Properties predicted by machine learning for possibly hypothetical materials (not calculations).

Compound & Symmetry & Case & Method & Remark & Result \\
\hline
Pr3WO6(BO3) & P63 & at 300 K & ML-r2SCAN & - & isotopically pure lattice thermal conductivity 2.5 W/(m K) \\
brownmillerite-type dicalcium aluminate & - & Al self-interstitial (Alᵢ) & ML-r2SCAN with HSE06 band edges & further charges may be stable & transition level above valence band (+1/0) 4.8 eV \\
Pd on amorphous Al2O3 with 2 O/nm² between them & - & - & ML-r2SCAN & a learned potential made the glass; this method failed a lab check & effective work function 5.7 eV \\
a-Si₃₀.₇La₅O₅₅.₃N₉ & - & - & ML-HSE06 & a learned potential made the glass & estimated gap with tail states 4.8 eV \\
monoclinic Al₃Ba₄In₂Mg₁₀Rh₂ & P2/m, #10 & - & ML-r2SCAN & - & plasma frequency 2.7 eV \\
orthorhombic Ge₂PtZr & Cmcm, #63 & - & ML-r2SCAN & - & formation energy -0.6 eV/atom \\
monoclinic CrF₁₀Sb & P2₁/c, #14 & - & ML-r2SCAN+U & - & shear modulus 8 GPa \\
rhombohedral yttrium oxyfluoride (YOF) & R3̄m, #166 & F monovacancy (V_F) & ML-DD-RSH-CAM & further charges may be stable & transition level above valence band (0/-1) 7.1 eV \\
tetragonal CdCs₂Se₄Sn & I4̄2m, #121 & temperature: 300 & ML-r2SCAN+rVV10 & - & mean lattice thermal conductivity with one isotope of each element at 300 K by the Boltzmann equation in r2SCAN 1.1 W/(m K) \\
Zn₀.₆₈₇₅Mg₀.₃₁₂₅S₀.₁₈₇₅Se₀.₈₁₂₅/Ge heterojunction, (001) orientation, at the in-plane lattice constant of InP & - & - & ML-HSE06+SOC & this method failed a lab check & electron barrier from the first layer into the second -0.5 eV \\
trigonal AlSSi₂ & P3̄m1, #164 & (011̄2) surface plane & ML-r2SCAN & - & ionization energy 5.0 eV \\
La2Ni3AuSi4 & P-4m2 & (100) surface & ML-r2SCAN & - & adsorption energy of O by r2SCAN -2.1 eV \\
a-SiO₂/(Pr,Sc)Ox/a-HfO₂ (Pr:Sc = 75:25 in the interlayer) & - & - & ML-r2SCAN & a learned potential made the glass; this method failed a lab check; the HfO2 is largely crystalline & threshold shift -0.52 V \\
hexagonal Au₈C₈GeSi & P6₃mc, #186 & - & an ML model of an optimally tuned hybrid & - & estimated band gap 1.1 eV \\
a-SiO₁.₇₁N₀.₁₉ on a GaSb substrate & - & - & ML-r2SCAN with hybrid band edges & a learned potential made the glass; this method failed a lab check & electron barrier 3.8 eV \\
Ba₂TiSi₂O₈(100)/PtSi(011) stack & - & - & ML-r2SCAN+rVV10 & this method failed a lab check & work of separation 1.4 J/m² \\
a-Si₂₇.₈W₄.₂O₆₈.₁ & - & - & ML-r2SCAN & a learned potential made the glass & static dielectric constant 4.4 \\
Sc2Tc3Ga & R-3m & - & ML-r2SCAN, quasi-harmonic to first order & - & mean linear thermal expansion at 300 K by r2SCAN 8 10⁻⁶/K \\
cubic Al₄FeO₈Zn & F4̄3m, #216 & - & ML-r2SCAN & - & static dielectric constant 10 \\
tetragonal BaCa₇Se₄Te₄ & P4̄n2, #118 & - & ML-r2SCAN+rVV10 & without LO-TO splitting & highest zone-center phonon frequency 222 cm-1 \\
Li₂Te(111)/MgSiAs₂(001) heterointerface & - & - & ML-r2SCAN+rVV10 with HSE06 band edges & - & valence offset (film less substrate) -0.6 eV \\
monoclinic Au₅Ca₂La₂Zn₃ & Pm, #6 & - & ML-r2SCAN, quasi-harmonic to first order & - & mean linear thermal expansion at 300 K by r2SCAN 16 10⁻⁶/K \\
monoclinic Ge₂O₆Zr & C2/c, #15 & Nb atom occupying a Zr lattice site (Nb_Zr) & ML-r2SCAN with HSE06 band edges & further charges may be stable & transition level above valence band (+1/0) 4.1 eV \\
corundum-structured Ga₂O₃(0001) with a Co(0001) overlayer & - & - & ML-r2SCAN+rVV10 with HSE06 band edges & - & electron barrier 1.9 eV \\